Properties predicted by machine learning for known or invented materials (not first-principles results).

Task: estimate the ML-r2SCAN meta-GGA result for amorphous La47Y23Al23Sc7 oxynitride with 23% N (remark: a learned potential made the glass).
Answer: per-atom formation energy -2.9 eV per atom

Task: estimate the ML-DD-RSH-CAM result for a Zr atom occupying an Y lattice site in Y7LaO12 (space group C2/c) (remark: further charges may be stable).
Answer: acceptor level (−1/0) above E_v 6.5 eV

Task: estimate the ML-r2SCAN meta-GGA result for the (001) surface of Ba4CePd3O12 (space group C2/m).
Answer: surface energy 1.0 J/m²

Q: What does ML-HSE06 hybrid DFT give for a Se atom occupying a S lattice site in niobium trisulfide (space group P2_1/c) (remark: further charges may be stable)?
A: The donor level (0/+1) above E_v is 0.3 eV.

Q: What does ML-r2SCAN meta-GGA give for amorphous Zr62Mo28Hf10 oxide (remark: a learned potential made the glass)?
A: The dielectric constant κ (static) is 20.

Q: What does ML-r2SCAN meta-GGA give for Pt5Si2 (space group Ibam)?
A: The compression modulus is 218 GPa.

Q: What does ML-r²SCAN, from the Fermi surface give for NiSr2Si2 (space group P2_1/m)?
A: The mean plasma frequency is 2.9 eV.

Q: What does ML-r²SCAN and r²SCAN+rVV10 give for Mn2TiS6 (space group P-3m1)?
A: The static relative permittivity is 41.

Q: What does ML-r2SCAN meta-GGA give for MgZr16Si7 (space group I422)?
A: The estimated E_g is 0.0 eV.

Q: What does ML-HSE06 hybrid DFT give for Mn2GdO5 (space group Pbam)?
A: The estimated E_g is 3.1 eV.

Task: estimate the ML-r²SCAN+rVV10 result for Cu(111) on Mg-ended KMgF3(001) (cubic perovskite structure) (remark: this method failed a lab check).
Answer: interfacial cleavage energy 0.5 J/m²

Q: What does ML-r²SCAN+rVV10 give for zinc cyanamide (110) on a SrMg2Bi2 (0001) substrate (remark: this method failed a lab check)?
A: The work of separation (WoS) is 0.7 J/m².

Q: What does ML-TASK give for Ga2As3 (space group Pnma)?
A: The estimated E_g is 0.3 eV.

Q: What does ML-r2SCAN meta-GGA give for Ca2AgWO6 (space group P21/c)?
A: The estimated E_g is 0.4 eV.

Q: What does ML-r²SCAN+D3 give for glassy Te-Ge-Si (31 at.% Ge and 2 at.% Si, balance Te) (remark: a learned potential made the glass)?
A: The estimated E_g (without band tails) is 0.9 eV.

Q: What does ML-r2SCAN meta-GGA give for Zr2BPPd (space group P6_3/mmc)?
A: The resistivity ρ at 300 K is 47 μΩ cm.

Q: What does ML-r2SCAN meta-GGA give for D019 SnMg3(0001) surface?
A: The vacuum work function is 3.7 eV.

Q: What does ML-r²SCAN with hybrid band edges give for SmGaO3 deposited on 4H-SiC (remark: a learned potential made the glass; this method failed a lab check; 4f levels left out)?
A: The conduction band discontinuity ΔE_c (positive if higher in the insulator) is -0.3 eV.

Task: estimate the ML-r2SCAN meta-GGA result for amorphous La68Se17Al15 oxide (remark: a learned potential made the glass).
Answer: per-atom formation energy -3.2 eV per atom

Q: What does ML-r²SCAN+D3 give for glassy Se-Ga-As (11 at.% Ga and 8 at.% As, balance Se) (remark: a learned potential made the glass)?
A: The per-atom formation energy is -0.1 eV per atom.

Task: estimate the ML-BEEF-vdW, on RPBE's structures result for GaFe3B(20-1) surface (space group C2/m).
Answer: E_ads(H) from BEEF-vdW -0.4 eV

Q: What does ML-r2SCAN meta-GGA give for an amorphous SiO2/HfO2 gate stack with 50% La–50% Sn oxide dipole layer (remark: a learned potential made the glass; this method failed a lab check; the HfO2 is largely crystalline)?
A: The V_t shift is -0.37 V.

Q: What does ML-r2SCAN meta-GGA give for In2Fe5P(001) surface (space group I4/mcm)?
A: The vacuum work function is 4.3 eV.

Q: What does ML-r²SCAN+rVV10 with HSE06 band edges give for the indium (101)/SnO2-terminated barium stannate (001) (cubic perovskite type) interface?
A: The Φ_Bn is -0.3 eV.

Q: What does ML-HSE06 hybrid DFT give for Zr on the Ag site in ZrAgNaS3 (space group P2_1/m) (remark: further charges may be stable)?
A: The acceptor level (−1/0) above E_v is 1.6 eV.

Task: estimate the ML-r²SCAN, quasi-harmonic to first order result for Ni3Sc8 (space group C2/m).
Answer: average linear CTE at 300 K (r2SCAN) 11 ×10⁻⁶ K⁻¹

Q: What does ML-r2SCAN meta-GGA give for Ru5Lu6Y4 (space group P-1)?
A: The compression modulus is 77 GPa.

Task: estimate the ML-r²SCAN+rVV10 with HSE06 band edges result for the chromium (110)/Mg-terminated potassium magnesium fluoride (001) (cubic perovskite type) interface.
Answer: Φ_Bn 3.9 eV

Q: What does ML-r²SCAN+rVV10 give for indium (110) on a ThRh3 (100) substrate (remark: this method failed a lab check)?
A: The work of separation (WoS) is 3.7 J/m².

Task: estimate the ML-r²SCAN+rVV10 with HSE06 band edges result for Pm-3m ScF3(110) on Pnma PrScO3(001) (remark: 4f levels left out).
Answer: valence band discontinuity ΔE_v (positive if higher in the film) -3.4 eV

Task: estimate the ML-r²SCAN+rVV10 result for Cu5Cd3Cl16 (space group C2).
Answer: compression modulus 22 GPa

Task: estimate the ML-r2SCAN meta-GGA result for Cu4NbTaSr4Se10 (space group P-1).
Answer: conduction-band effective mass 2.4 m_0